Estimated by a model fitted to DFT

compound; space group; case; method; result
AlAs; F-43m; B migration by the interstitial mechanism, zinc-blende, charge +3; ML-DFT-r2SCAN; migration barrier 0.89 eV
rock-salt magnesium oxide; -; O–Ti defect pair (Oᵢ–Ti_Mg); ML-DFT-HSE06; Eb (positive if bound) for Fermi energy at the conduction band edge 0.64 eV
hexagonal boron nitride; -; Na–C defect pair (NaB–CN); surrogate DFT-HSE06; Eb (positive if bound) for Fermi energy at mid-gap 0.94 eV
IGZO; No. 10; Co–Re defect pair (Coᵢ–Re_Ga), an ordered alloy; ML-estimated DFT-HSE06; Eb (positive if bound) for Re_Ga⁰ + Coᵢ¹⁺ -> (Re_Ga–Coᵢ)¹⁺ 0.36 eV
monoclinic HfO2; P21/c; In on Hf's site next to interstitial N; ML-predicted DFT-HSE06; Eb (positive if bound) for In_Hf¹⁻ + Nᵢ¹⁻ -> (In_Hf–Nᵢ)²⁻ -0.11 eV
4H-silicon carbide; No. 186; migration of the Cd_Si–V_Si pair, 4- charge state; ML-predicted DFT-r2SCAN; migration barrier 3.58 eV
tetragonal zirconia; No. 137; diffusion of interstitial Ni, neutral charge state; surrogate DFT-HSE06; migration barrier 1.31 eV
wurtzite gallium nitride; No. 186; Re–B defect pair (ReGa–BGa); surrogate DFT-HSE06; Eb (positive if bound) for Fermi energy at mid-gap 0.31 eV
zinc-blende ZnS; No. 216; diffusion of interstitial W, 6+ charge state; ML-predicted DFT-r2SCAN; migration barrier 2.01 eV
C; Fd-3m; I migration by the interstitial mechanism, diamond-cubic, charge +1; ML-predicted DFT-HSE06; migration barrier 4.52 eV
tungstenite (tungsten disulfide); No. 194; Sr–Cl defect pair (SrW–ClS); estimated DFT-HSE06; Eb (positive if bound) for Fermi energy at mid-gap 1.61 eV
hexagonal lanthanum oxide; -; Cl–I defect pair (Clᵢ–I_O); ML-predicted DFT-HSE06; Eb (positive if bound) for I_O¹⁺ + Clᵢ⁰ -> (I_O–Clᵢ)¹⁺ 0.43 eV